Estimates, from a fitted model

ML-estimated band gap [eV]:
Ce0.87Gd0.13O2 = 3.14
NaCe3GeS7 = 2.37
Ba2S6SbSm = 1.94
Ba2Dy2NCl7 = 4.42
Cs1.99K0.01AgBiBr6 = 2.14
FeAs4 = 0.16
Co(NCCl)2 = 3.72
Rb0.05Cs0.95HoSiS4 [P212121] = 3.62
InSbSeS3 = 1.94
Ba3Y2(PO4)4 [P2_1/c] = 7.03
ZnSc2S0.62Se3.38 = 1.43
Li2Cu0.2388Ni0.7162Fe0.03O2 = 2.25
TbCrS2O = 1.20
MgTe2S5 = 1.76
Rb5AlS4 = 3.33
Zn0.47Mn0.53Ga2Se4 = 2.45
K1.9Li0.1Cr2O7 = 2.30
Cs6Bi4S9 = 1.62
K2HgSe2O6 = 3.76
Cs4(ZrSe5)3 = 1.79
LaCdSbO [P4/nmm] = 1.24
Ag6PS5I [F-43m] = 1.97
Bi1.86Sb0.14Se3 = 0.54
MgFe2Se4 = 0.51